Estimates, from a fitted model

ML-estimated thermal conductivity λ [W/(m K)]
LiMnBi: 4.00
PrRhSe₂O: 2.08
Ca₁.₀₀₄Mg₀.₉₈₂Fe₀.₀₀₂₂Ga₀.₀₀₈₈Mn₀.₀₀₃C₂O₆: 5.8
Cd₂Ge: 12.1
Na₀.₀₂Ti₀.₉₈O₂: 6.3
Cs₂Ti₀.₈₈Sn₀.₁₂Br₆: 0.411
Ba₃Tb₂Cd₆Sb₈: 0.88
Tb₀.₀₅Lu₀.₉₅AlO₃: 5.5
Zn0.92Mg0.08Te: 5.4
EuZn₁.₇₅Mn₀.₂₅P₂: 2.78
TlO (No. 140): 1.74
CuCr1.72Ge0.28S4: 1.95
Ba₃Zr₂Te₇: 0.52
KLuS₂O₈: 2.36
V2.99Zr0.01B4 (Immm): 72
LiLaS2: 1.84
NaSbSe0.2Te1.8: 0.485
H₂ZrTeO₆ (No. 146): 3.83
YCdSb: 7.0
Na2Sm2Si2I2O13: 1.22
Zn₀.₉₆₅Cd₀.₀₃₅S (No. 216): 11.0
LiY0.99Er0.01F4: 5.6
LiAg₅Te₃: 0.259
La₁.₈₉Ca₁.₁₁Te₄: 1.18
LiSrBi: 2.24
Ba₀.₆Sr₀.₄F₂: 3.35
SrHfB₃N₅: 5.2
Rb₂IrBr₆: 0.62
Ce(CoO)₂: 3.86
HAsO4: 3.07
CsEuSiSe₄: 0.87
SrBiPbSe₃F: 0.67